Crystal  Method  Remark  Electron injection barrier [eV]
Au(110)/BiOBr monolayer contact  ML-r2SCAN+rVV10 with HSE06 band edges  this method failed a lab check  -0.28
VSe₂/MoSSe monolayer (Se side down) contact  ML-r2SCAN+rVV10 with HSE06 band edges  this method failed a lab check  1.45
Sn(101)/BiOI monolayer contact  ML-r2SCAN+rVV10 with HSE06 band edges  this method failed a lab check  -0.37
Rh(100)/SnS monolayer contact  ML-r2SCAN+rVV10 with HSE06 band edges  this method failed a lab check  0.62
Os(0001)/ZrS₃ monolayer contact  ML-r2SCAN+rVV10 with HSE06 band edges  this method failed a lab check  0.14
Fe(110)/h-BN monolayer contact  ML-r2SCAN+rVV10 with HSE06 band edges  this method failed a lab check  2.20
RhTe₂/MoSSe monolayer (Se side down) contact  ML-r2SCAN+rVV10 with HSE06 band edges  this method failed a lab check  1.19
TiS₂/WSSe monolayer (Se side down) contact  ML-r2SCAN+rVV10 with HSE06 band edges  this method failed a lab check  2.02
In(101)/GaTe monolayer contact  ML-r2SCAN+rVV10 with HSE06 band edges  this method failed a lab check  0.41
AuIn₂(111)/WS₂ monolayer contact  ML-r2SCAN+rVV10 with HSE06 band edges  this method failed a lab check  0.56
NbC(100)/Sb₂Te₃ monolayer contact  ML-r2SCAN+rVV10 with HSE06 band edges  this method failed a lab check  -0.37
Cu₃Au(111)/MoS₂ monolayer contact  ML-r2SCAN+rVV10 with HSE06 band edges  this method failed a lab check  0.50
TiN(100)/HfSe₂ monolayer contact  ML-r2SCAN+rVV10 with HSE06 band edges  this method failed a lab check  0.14
Tl(0001)/Bi₂Te₃ monolayer contact  ML-r2SCAN+rVV10 with HSE06 band edges  this method failed a lab check  -0.85
monolayer SnSe on RuO2(110)  ML-r2SCAN+rVV10 with HSE06 band edges  this method failed a lab check  0.99
TiSe₂/Bi₂Te₃ monolayer contact  ML-r2SCAN+rVV10 with HSE06 band edges  this method failed a lab check  0.26
monolayer α-In2Se3 (octahedral In down) on In(101)  ML-r2SCAN+rVV10 with HSE06 band edges  this method failed a lab check  -0.55
monolayer MoSi2N4 on Cu(100)  ML-r2SCAN+rVV10 with HSE06 band edges  this method failed a lab check  0.13
monolayer PdSe2 on TiN(110)  ML-r2SCAN+rVV10 with HSE06 band edges  this method failed a lab check  0.98
ZrTe₂/ZrS₃ monolayer contact  ML-r2SCAN+rVV10 with HSE06 band edges  this method failed a lab check  0.36
TaN(100)/InSe monolayer contact  ML-r2SCAN+rVV10 with HSE06 band edges  this method failed a lab check  0.59
CoSi₂(111)/BiOI monolayer contact  ML-r2SCAN+rVV10 with HSE06 band edges  this method failed a lab check  0.06
HfN(100)/TiS₃ monolayer contact  ML-r2SCAN+rVV10 with HSE06 band edges  this method failed a lab check  0.07
Ni(100)/SnSe monolayer contact  ML-r2SCAN+rVV10 with HSE06 band edges  this method failed a lab check  0.52